Provenance: each value below was estimated by a machine-learned model emulating the named method, and none was calculated or measured. Some random noise has been added.

Result for zinc (0001) bonded to rutile-type silica (100) with 9.0e14 B atoms per square centimetre in between (remark: this method failed a lab check: a work of adhesion's change between two substrates), ML-predicted r²SCAN+rVV10 level, work of separation: about 0.3 J/m^2.
Modelling a film of yttrium (0001) on Ta-terminated ditantalum boride (001) with a sheet density of 9.0e14 C atoms per cm² at the interface (remark: this method has passed no lab check, and failed one on pairs that react) with ML-predicted r²SCAN+rVV10, one finds that the relaxed work of adhesion is about 4.4 J/m^2.
Evaluating the interfacial work of separation for lead (111) on niobium monoboride (010) with C at a dose of 1.4e15 cm^-2 where the two meet (remark: not checked against measurements) with ML-predicted r2SCAN gives 0.5 J/m^2.
According to ML-predicted r2SCAN, the relaxed work of adhesion for the palladium (111)/Pt-terminated PtCoO2 (0001) interface after the addition of 4.2 Cl atoms per square nanometre (remark: not checked against measurements) equals 1.4 J/m^2.
Our ML-predicted r2SCAN estimate of the work of adhesion (energy per area to part the interface into relaxed surfaces, leaving the impurity where the energy is lower) for tantalum (110) on N-terminated ditantalum nitride (-12-11) with O at a dose of 8.8e14 cm^-2 where the two meet (remark: not checked against measurements) is 1.99 J/m^2.
For the relaxed interfacial work of separation for the interface between iridium (111) and titanium nitride (110) containing 8.7 Mg atoms per square nanometre (remark: this method has passed no lab check, and failed one on pairs that react), the ML-predicted r²SCAN+rVV10 value is about 3.45 J/m^2.
ML-predicted r²SCAN+rVV10 predicts the relaxed work of separation (impurity left on the energetically preferred surface) for the molybdenum (110)/dinickel silicide (100) interface with an amount of O equivalent to 0.91 ML (remark: this method has passed no lab check, and failed one on pairs that react) to be 1.07 J/m^2.
